Machine-learning estimates, not calculations

Q: What does ML-HSE06 give for Ca on the Al sublattice adjacent to one Sn atom in place of a host Al atom in sapphire (Al2O3) (remark: shallow levels aren't counted)?
A: The +2/+1 ionization level above the VBM is 0.32 eV.

Q: What does ML-estimated r2SCAN give for diffusing Ba interstitials carrying total charge +2 in GaN (wurtzite)?
A: The rate-limiting migration barrier is 1.04 eV.

Q: What does estimated HSE06 give for interstitial Li next to interstitial O in α-quartz SiO2 (P3221)?
A: The fixed-charge binding energy (q = +1) is 0.24 eV.

Q: What does ML-predicted HSE06 give for Cu on Be's site next to a vacancy of O in wurtzite BeO (P63mc) (remark: shallow levels aren't counted)?
A: The thermodynamic 0/-1 level above the valence band is 4.97 eV.

Task: estimate the ML-estimated HSE06 result for a nearest-neighbor pair of an extra, interstitial F atom and Sc in place of one Si atom in SiGe, ordered as zinc blende (the real alloy is random).
Answer: binding energy associated with Sc_Si(-1) + F_i(+1) → Sc_Si–F_i(0) 0.79 eV

Q: What does ML-estimated HSE06 give for the 1NN complex of an interstitial Cr atom with one Cl atom in place of a host C atom in 4H-SiC?
A: The binding energy (positive if they attract) (Cl_C(+2) + Cr_i(+1) → Cl_C–Cr_i(+3)) is 0.09 eV.

Q: What does estimated HSE06 give for the Pd_Si substitutional defect as a nearest neighbour of Pd occupying one Si site in diamond cubic Si (Fd-3m)?
A: The binding energy of the pair in charge state +1 is 1.19 eV.

Task: estimate the ML-predicted HSE06 result for the Br_O-Lu_Hf pair in monoclinic HfO2 (remark: shallow levels aren't counted).
Answer: 0/-1 charge-state transition energy above the VBM 5.36 eV

Task: estimate the ML-HSE06 result for the As interstitial in the +1 charge state in ZrO2 (monoclinic).
Answer: activation energy for migration 2.69 eV

Q: What does surrogate HSE06 give for a complex of Ga substituting for Mo and Nb on the Mo site in 2H-MoS2 (P63/mmc)?
A: The binding energy (positive if they attract) (Ga_Mo(-1) + Nb_Mo(-1) → Ga_Mo–Nb_Mo(-2)) is -0.46 eV.

Q: What does ML-predicted HSE06 give for La on In's site next to interstitial O in cubic In2O3 (remark: shallow levels aren't counted)?
A: The 0/-2 ionization level above the VBM is 2.41 eV.

Task: estimate the ML-estimated HSE06 result for a complex of a N atom occupying a B site and an extra, interstitial Cl atom in h-BN (P63/mmc).
Answer: binding energy when E_F lies at the valence band's top 0.12 eV

Task: estimate the ML-HSE06 result for the Ga interstitial carrying total charge +1 in WSe2 (P63/mmc) (bulk 2H).
Answer: hopping barrier for long-range diffusion 1.31 eV

Task: estimate the surrogate HSE06 result for the Cl_O-Lu_La pair in hexagonal La2O3 (P-3m1).
Answer: binding energy (positive if they attract) (Fermi level at mid-gap) 0.39 eV

Q: What does ML-predicted HSE06 give for a complex of a Mn_Zn substitution and a zinc vacancy in wurtzite ZnO (remark: shallow levels aren't counted)?
A: The location of ε(0/-1) above the valence band edge is 1.2 eV.

Q: What does ML-HSE06 give for a nearest-neighbor pair of a Ge_Ga substitution and Ga on the O site in beta-Ga2O3 (C2/m)?
A: The binding energy (positive if they attract) (Ga_O(+5) + Ge_Ga(+1) → Ga_O–Ge_Ga(+6)) is -1.48 eV.